Estimates for ideal, clean interfaces

Crystal  Theory  Remark  W_sep [J m⁻²]
Cr₃C(001) grown on Na₂PtO₂(011)  ML-r2SCAN+rVV10  this method failed a lab check: work of separation  1.85
OsP₂(101) grown on LaYO₃(100)  ML-r2SCAN+rVV10  -  1.51
NdSb(100) grown on RbBr(100)  ML-r2SCAN+rVV10  this method failed a lab check: work of separation  0.21
SrWO₄(001) grown on RbCl(100)  ML-r2SCAN+rVV10  -  0.31
P63/mmc PtSn(10-10) on P63/mmc MoS2(0001)  ML-r2SCAN+rVV10  this method failed a lab check: work of separation  0.49
Pnma SrRuO3(100) on Pm-3m BaNbO3(110)  ML-r2SCAN+rVV10  -  3.96
Ta(110)/TiC(001) interface  ML-r2SCAN+rVV10  this method has passed no lab check, and failed one on pairs that react  4.17
Ga(111) grown on MgAu(100)  ML-r2SCAN+rVV10  -  1.82
I4/mmm Gd2BiO2(101) on P6/mmm ZrB2(11-20)  ML-r2SCAN+rVV10  -  1.85
Nb₂Se₃(10-1) grown on HfS₃(001)  ML-r2SCAN+rVV10  this method failed a lab check: work of separation  0.31
Zn(0001)/YTaO₄(−111) interface  ML-r2SCAN+rVV10  this method failed a lab check: a work of adhesion's change between two substrates  0.47
Ni₃Se₂(11-20) grown on ScGe₂(021)  ML-r2SCAN+rVV10  -  2.93
LaTe(100) grown on YB₂(10-11)  ML-r2SCAN+rVV10  -  1.2
Y₂C(0001) grown on LaMg₃(110)  ML-r2SCAN+rVV10  -  1.73
I4/mcm TiSb2(110) on P41212 TeO2(101)  ML-r2SCAN+rVV10  this method failed a lab check: work of separation  1.51
ZrSi(010) grown on Bi₂Se₃(0001)  ML-r2SCAN+rVV10  this method failed a lab check: work of separation  0.4
Be(10-10) grown on Rb₂PtCl₆(100)  ML-r2SCAN+rVV10  this method failed a lab check: work of separation  0.37
SnTe(100) grown on KI(100)  ML-r2SCAN+rVV10  -  0.21
PaAs(100) grown on ScRh₃(111)  ML-r2SCAN+rVV10  -  3.63
Co₂MnSi(110) grown on Li₂S(110)  ML-r2SCAN+rVV10  this method failed a lab check: work of separation  1.26
Cr(110) grown on SnO₂(101)  ML-r2SCAN+rVV10  this method failed a lab check: work of separation  4.2
CaAg(001) grown on Ca₃WO₆(010)  ML-r2SCAN+rVV10  this method failed a lab check: work of separation  1.6
Pd₇Se₂(100) grown on SrPd₂(111)  ML-r2SCAN+rVV10  -  2.61
R-3m Ti5Al2C3(0001) on Pnma Cr3C(010)  ML-r2SCAN+rVV10  -  5.5
SrHg(110) grown on Ba₂MgWO₆(100)  ML-r2SCAN+rVV10  this method failed a lab check: work of separation  1.54
P63/mmc Ru(10-10) on C2/m NbAs2(20-1)  ML-r2SCAN+rVV10  -  3.89
NbC(100) grown on LaCuO₂(01-12)  ML-r2SCAN+rVV10  this method failed a lab check: work of separation  1.17
TiSi₂(021) (Cmcm) grown on ZrCoBi(110)  ML-r2SCAN+rVV10  this method failed a lab check: work of separation  2.35
AuSn₄(110) grown on VN(100)  ML-r2SCAN+rVV10  -  0.86
ZrIr₃(111) grown on ScPt₃(100)  ML-r2SCAN+rVV10  -  4.27
TaMoN(001) grown on NbSb₂(001)  ML-r2SCAN+rVV10  -  1.98
Fd-3m LuRh2(100) on Cmcm MgTi2O5(110)  ML-r2SCAN+rVV10  this method failed a lab check: work of separation  2.21